# Learned estimates of DFT results for possibly hypothetical materials

With ML-HSE06, we obtain for the Ba self-interstitial in orthorhombic MgSrBaTe3 (Pnma) (remark: further charges may be stable) an acceptor ionization energy (0/-1) of 2.4 eV. With ML-HSE06, we obtain for antisite As on the Ga sublattice in tetragonal AlGaAs2 (I-42d) (remark: further charges may be stable) an acceptor ionization energy (0/-1) of 1.9 eV. Calculations on N on O's site in SrSc2(SO3)4 (P-1) with ML-r²SCAN with HSE06 band edges (remark: further charges may be stable) yield an acceptor ionization energy (0/-1) of 2.1 eV. With ML-r²SCAN+rVV10 with HSE06 band edges, we obtain for Mg at the Ga position in tetragonal GaInCuAgTe4 (I-4) (remark: further charges may be stable) an acceptor ionization energy (0/-1) of 0.0 eV. With ML-DD-RSH-CAM, we obtain for N on O's site in In2Ga13SbO24 (P1) (remark: further charges may be stable) an acceptor ionization energy (0/-1) of 1.4 eV. With ML-HSE06, we obtain for Br at the O position in tetragonal GeSiO4 (I-4) (remark: further charges may be stable) an acceptor ionization energy (0/-1) of 4.8 eV. Calculations on C on Si's site in SiSeS (C2/m) with ML-r²SCAN+rVV10 with HSE06 band edges (remark: further charges may be stable) yield an acceptor ionization energy (0/-1) of 2.5 eV. Calculations on interstitial H in orthorhombic Y2SO6 (P2_12_12_1) with ML-HSE06 (remark: further charges may be stable) yield an acceptor ionization energy (0/-1) of 4.2 eV. Calculations on vanadium at the Be position in tetragonal BeZn4S5 (I-4) with ML-r²SCAN+rVV10 with HSE06 band edges (remark: further charges may be stable) yield an acceptor ionization energy (0/-1) of 3.6 eV. With ML-r²SCAN with HSE06 band edges, we obtain for antisite H on the N sublattice in triclinic C3H6ClNO (P1) (remark: further charges may be stable) an acceptor ionization energy (0/-1) of 4.4 eV. With ML-r²SCAN+rVV10 with HSE06 band edges, we obtain for Te vacancy in In2Te2S (I41md) (remark: further charges may be stable) an acceptor ionization energy (0/-1) of 1.6 eV. With ML-r²SCAN with HSE06 band edges, we obtain for Ge at the Sn position in trigonal SnGaSrH (P3m1) (remark: further charges may be stable) an acceptor ionization energy (0/-1) of 0.9 eV.